# Learned estimates of DFT results (not first-principles results)

At the ML-r2SCAN on a learned potential's paths level, vacancy-mediated Fe self-diffusion in tetragonal SrFeSi (space group P4/nmm) (path: the easiest) shows an activation barrier for hopping of 1.45 eV.
At the ML-r2SCAN on a learned potential's paths level, vacancy-mediated Sr self-diffusion in orthorhombic Cs<sub>2</sub>SrHgBi<sub>2</sub> (space group Pmc2<sub>1</sub>) (ion charge: 3, path: the easiest) shows an activation barrier for hopping of 1.04 eV.
According to ML-r2SCAN+rVV10 on a learned potential's paths, Se migration by the vacancy mechanism in InSiSe3 (space group P-31m) (charge: -2, path: the easiest) has an activation barrier for hopping of 1.53 eV.
At the ML-r2SCAN+rVV10 on a learned potential's paths level, vacancy-mediated Ge self-diffusion in rhombohedral Ge<sub>2</sub>Te<sub>3</sub> (space group R-3) (ion charge: 1, path: the easiest) shows an activation barrier for hopping of 0.87 eV.
According to ML-HSE06 on a learned potential's paths, Mn diffusing interstitially in triclinic Ba<sub>7</sub>Mn<sub>8</sub>ZnS<sub>24</sub> (space group P1) (ion charge: 3, path: the easiest) has an activation barrier for hopping of 0.96 eV.
According to ML-r2SCAN on a learned potential's paths, vacancy-mediated Hg self-diffusion in cubic Ca<sub>6</sub>Hg<sub>16</sub>N (space group Im-3m) (path: the easiest) has an activation barrier for hopping of 0.25 eV.
According to ML-r2SCAN on a learned potential's paths, vacancy-mediated Ta self-diffusion in trigonal Ta<sub>2</sub>C (space group P-3m1) (path: the easiest) has an activation barrier for hopping of 3.14 eV.
At the ML-r2SCAN+rVV10 on a learned potential's paths level, I migration by the vacancy mechanism in Cu5Ga3Te6I2 (space group I-43m) (charge: -1, path: the easiest) shows an activation barrier for hopping of 1.43 eV.
According to ML-r2SCAN on a learned potential's paths, O migration by the vacancy mechanism in CaB2TeO6 (space group P21) (charge: -2, path: the easiest) has an activation barrier for hopping of 0.68 eV.
According to ML-r2SCAN+rVV10 on a learned potential's paths, Cu diffusing interstitially in triclinic ordered Mg<sub>0.6</sub>Hg<sub>0.4</sub>Cu<sub>2</sub>GeTe<sub>4</sub> (space group P1) (path: the easiest) has an activation barrier for hopping of 0.25 eV.
At the ML-r2SCAN on a learned potential's paths level, vacancy-mediated Ag self-diffusion in orthorhombic ordered Ag<sub>3</sub>AsSe<sub>0.5</sub>S<sub>3.5</sub> (space group Cmm2) (ion charge: 1, path: the easiest) shows an activation barrier for hopping of 0.30 eV.
According to ML-r2SCAN on a learned potential's paths, vacancy-mediated Ba self-diffusion in orthorhombic BaCuRu<sub>2</sub> (space group Cmcm) (path: the easiest) has an activation barrier for hopping of 0.75 eV.
At the ML-HSE06 on a learned potential's paths level, vacancy-mediated Cd self-diffusion in monoclinic Ca<sub>5</sub>CdO<sub>6</sub> (space group C2) (ion charge: 1, path: the easiest) shows an activation barrier for hopping of 2.24 eV.
According to ML-r2SCAN on a learned potential's paths, Sc migration by the vacancy mechanism in Ca2ScUS6 (space group P21/c) (charge: 2, path: the easiest) has an activation barrier for hopping of 1.94 eV.
At the ML-HSE06 on a learned potential's paths level, Y migration by the vacancy mechanism in Y6Zr2Ti4O21 (space group P-6) (charge: 3, path: the easiest) shows an activation barrier for hopping of 2.36 eV.
According to ML-r2SCAN on a learned potential's paths, Sr diffusing interstitially in tetragonal SrMoO<sub>4</sub> (space group I4<sub>1</sub>/a) (ion charge: 2, path: the easiest) has an activation barrier for hopping of 0.39 eV.
According to ML-HSE06 on a learned potential's paths, Hf diffusing interstitially in rhombohedral Ag<sub>2</sub>HfO<sub>3</sub> (space group R3c) (ion charge: 1, path: the easiest) has an activation barrier for hopping of 1.75 eV.
According to ML-HSE06 on a learned potential's paths, As diffusing interstitially in trigonal Pd<sub>3</sub>As<sub>2</sub>S<sub>6</sub> (space group P-3m1) (ion charge: 1, path: the easiest) has an activation barrier for hopping of 0.81 eV.
At the ML-r2SCAN on a learned potential's paths level, I diffusing interstitially in rhombohedral YOI (space group R-3m) (ion charge: -1, path: the easiest) shows an activation barrier for hopping of 0.45 eV.
At the ML-r2SCAN on a learned potential's paths level, Mg migration by the interstitial mechanism in MgTa2O6 (space group Pnma) (charge: 2, path: the easiest) shows an activation barrier for hopping of 2.87 eV.
According to ML-r2SCAN on a learned potential's paths, vacancy-mediated Li self-diffusion in tetragonal K<sub>2</sub>Li<sub>2</sub>GeS<sub>4</sub> (space group P4/mbm) (ion charge: 1, path: the easiest) has an activation barrier for hopping of 0.57 eV.
According to ML-HSE06 on a learned potential's paths, vacancy-mediated Co self-diffusion in tetragonal Zn<sub>2</sub>CoO<sub>4</sub> (space group I-42d) (ion charge: 2, path: the easiest) has an activation barrier for hopping of 1.41 eV.
According to ML-r2SCAN on a learned potential's paths, Li diffusing interstitially in rhombohedral LiTaO<sub>3</sub> (space group R3c) (ion charge: 1, path: the easiest) has an activation barrier for hopping of 0.77 eV.
According to ML-r2SCAN on a learned potential's paths, Mo migration by the vacancy mechanism in Hg2WMoO8 (space group Pc) (charge: 2, path: the easiest) has an activation barrier for hopping of 2.28 eV.
At the ML-r2SCAN+U on a learned potential's paths level, F diffusing interstitially in orthorhombic BaMgF<sub>4</sub> (space group Cmc2<sub>1</sub>) (ion charge: -1, path: the easiest) shows an activation barrier for hopping of 0.16 eV.
At the ML-r2SCAN on a learned potential's paths level, Ti diffusing interstitially in cubic Ti<sub>3</sub>Ga (space group Pm-3n) (path: the easiest) shows an activation barrier for hopping of 0.13 eV.
At the ML-r2SCAN on a learned potential's paths level, Sr diffusing interstitially in triclinic Sr<sub>24</sub>Li<sub>35</sub>Cd<sub>16</sub>Au<sub>5</sub> (space group P-1) (path: the easiest) shows an activation barrier for hopping of 0.43 eV.
According to ML-HSE06 on a learned potential's paths, vacancy-mediated O self-diffusion in triclinic Be<sub>2</sub>Nb<sub>2</sub>SnO<sub>9</sub> (space group P-1) (ion charge: -2, path: the easiest) has an activation barrier for hopping of 1.14 eV.
According to ML-r2SCAN on a learned potential's paths, Ni diffusing interstitially in tetragonal FeNi<sub>3</sub> (space group I4/mmm) (path: the easiest) has an activation barrier for hopping of 0.23 eV.
According to ML-HSE06 on a learned potential's paths, Ag diffusing interstitially in tetragonal AgAlTe<sub>2</sub> (space group I-42d) (ion charge: 1, path: the easiest) has an activation barrier for hopping of 0.12 eV.
According to ML-r2SCAN on a learned potential's paths, O migration by the vacancy mechanism in Al12O17 (space group P63/mmc) (charge: 2, path: the easiest) has an activation barrier for hopping of 1.70 eV.
At the ML-r2SCAN on a learned potential's paths level, P diffusing interstitially in hexagonal Ca<sub>10</sub>In<sub>5</sub>As<sub>4</sub>P<sub>5</sub> (space group P-6m2) (path: the easiest) shows an activation barrier for hopping of 0.82 eV.